Estimated by a model fitted to DFT

1. film of SrGeTeO<sub>6</sub>(11-22) on MgTe(10-10): estimated r2SCAN+rVV10 work of separation 1.01 J/m²
2. P-43n Ag3PO4(110) on Cmc21 BaZnF4(010): estimated r2SCAN+rVV10 work of separation 0.63 J/m²
3. film of PdSe<sub>2</sub>(001) on KNbO<sub>3</sub>(010): estimated r2SCAN+rVV10 work of separation 0.36 J/m²
4. film of TiSb<sub>2</sub>(101) on Ti(10-10): estimated r2SCAN+rVV10 work of separation 3.25 J/m²
5. film of β-MoTe<sub>2</sub>(001) on YB<sub>4</sub>(100): estimated r2SCAN+rVV10 work of separation 0.87 J/m²
6. Fm-3m GeTe(100) on Pnma CaH2(001): estimated r2SCAN+rVV10 work of separation 0.55 J/m²
7. film of Cs<sub>2</sub>PtC<sub>2</sub>(10-10) on CaZn<sub>2</sub>P<sub>2</sub>(10-11): estimated r2SCAN+rVV10 work of separation 0.28 J/m²
8. Al(111)/corundum-type In<sub>2</sub>O<sub>3</sub>(0001): estimated r2SCAN+rVV10 (remark: this method failed a lab check: a work of adhesion's change between two substrates) work of separation 2.53 J/m²
9. film of Ag<sub>2</sub>SO<sub>4</sub>(111) on LiF(100): estimated r2SCAN+rVV10 work of separation 0.4 J/m²
10. Fm-3m Ni(100) on Fm-3m ErSb(100): estimated r2SCAN+rVV10 work of separation 2.58 J/m²
11. film of LaOF(101) on Cu<sub>2</sub>S(102): estimated r2SCAN+rVV10 work of separation 0.79 J/m²
12. film of SrSn<sub>2</sub>As<sub>2</sub>(0001) on Y<sub>5</sub>Si<sub>3</sub>(0001): estimated r2SCAN+rVV10 work of separation 1.6 J/m²
13. Ca(001)/N-terminated Ti<sub>3</sub>AlN(111): estimated r2SCAN+rVV10 (remark: this method has passed no lab check, and failed one on pairs that react) work of separation 2.03 J/m²
14. film of Os(0001) on ZrH<sub>2</sub>(101): estimated r2SCAN+rVV10 work of separation 3.61 J/m²
15. film of Mo<sub>2</sub>N(101) on TiB(001): estimated r2SCAN+rVV10 work of separation 5.23 J/m²
16. film of NdS(100) on YSF(10-10): estimated r2SCAN+rVV10 (remark: this method failed a lab check: work of separation) work of separation 0.83 J/m²